{"compound": "S15H17NO3", "space_group": "P-1, #2", "method": "ML-r2SCAN+rVV10", "effective mass (holes) [m_0]": 11.0}
{"compound": "LaHO", "space_group": "R-3m", "method": "ML-r²SCAN", "effective mass (holes) [m_0]": 1.59}
{"compound": "Sn5Al6MnTi3Br36", "space_group": "C2/c, #15", "method": "ML-r2SCAN+U+rVV10", "effective mass (holes) [m_0]": 11.9}
{"compound": "C32H36MnO4", "space_group": "Cmce, #64", "method": "ML-r2SCAN+rVV10", "effective mass (holes) [m_0]": 23.8}
{"compound": "CoGeO3", "space_group": "Pmma", "method": "ML-r2SCAN+U", "effective mass (holes) [m_0]": 5.6}
{"compound": "NaY2Al7C7", "space_group": "P63/mmc", "method": "ML-r²SCAN", "effective mass (holes) [m_0]": 0.63}
{"compound": "Mn2Ca3Si3O12", "space_group": "P-1, #2", "method": "ML-r²SCAN", "effective mass (holes) [m_0]": 11.3}
{"compound": "Gd2RbCs2I9", "space_group": "P6_3/mmc, #194", "method": "ML-r2SCAN+rVV10", "effective mass (holes) [m_0]": 1.28}
{"compound": "Ni4Zr2HfSb4", "space_group": "I-42m, #121", "method": "ML-r²SCAN", "effective mass (holes) [m_0]": 0.81}
{"compound": "LaBiTeO6", "space_group": "P-1", "method": "ML-r²SCAN", "effective mass (holes) [m_0]": 2.82}
{"compound": "In5La9O21", "space_group": "R3, #146", "method": "ML-r²SCAN", "effective mass (holes) [m_0]": 4.0}
{"compound": "Co4GdSrO11", "space_group": "P2, #3", "method": "ML-r2SCAN+U", "effective mass (holes) [m_0]": 7.2}
{"compound": "Mn2Tl3Br2F5", "space_group": "I4/mmm, #139", "method": "ML-r2SCAN+U+rVV10", "effective mass (holes) [m_0]": 2.93}
{"compound": "CrCsSe2", "space_group": "R3m, #160", "method": "ML-r²SCAN", "effective mass (holes) [m_0]": 2.11}
{"compound": "Cd2Ge3O8", "space_group": "C2/m, #12", "method": "ML-r²SCAN", "effective mass (holes) [m_0]": 2.30}
{"compound": "Ca4BiSbO", "space_group": "I4mm", "method": "ML-r2SCAN+rVV10, without spin-orbit coupling, averaged at 300 K, over all directions", "avg. m_h* [m_0]": 0.37}
{"compound": "CaSr2Rb3Cl9", "space_group": "P-3m1, #164", "method": "ML-r2SCAN+rVV10", "effective mass (holes) [m_0]": 3.16}
{"compound": "Pa2BaRb2S7", "space_group": "I4/mmm, #139", "method": "ML-r2SCAN+rVV10", "effective mass (holes) [m_0]": 1.15}
{"compound": "Pu2ErGdI12", "space_group": "I222, #23", "method": "ML-r2SCAN+rVV10", "effective mass (holes) [m_0]": 10.4}
{"compound": "ScLuYN3", "space_group": "Cmce, #64", "method": "ML-HSE06 with spin-orbit coupling where it matters, averaged at 300 K, over all directions", "average effective mass of holes with the HSE06 hybrid functional [m_0]": 0.48}
{"compound": "HfPrSbO6", "space_group": "P312, #149", "method": "ML-r²SCAN", "effective mass (holes) [m_0]": 4.7}
{"compound": "K2NaMnCl6", "space_group": "I4/m", "method": "ML-r2SCAN+U+rVV10", "effective mass (holes) [m_0]": 3.4}
{"compound": "InLa3Ag4O8", "space_group": "R-3m, #166", "method": "ML-r²SCAN", "effective mass (holes) [m_0]": 2.08}
{"compound": "Ca3N2 (calcium nitride)", "space_group": "C2/m, #12", "method": "ML-r2SCAN+rVV10", "effective mass (holes) [m_0]": 2.13}